Estimated by a model fitted to DFT

Crystal	Functional	Work of separation [J m⁻²]
P-6m2 NbN(10-12) deposited on Fd-3m LiZn(100)	ML-estimated r2SCAN+rVV10	2.84
P-6m2 TaN(10-10) deposited on I4/m Ta4N5(100)	ML-estimated r2SCAN+rVV10	2.01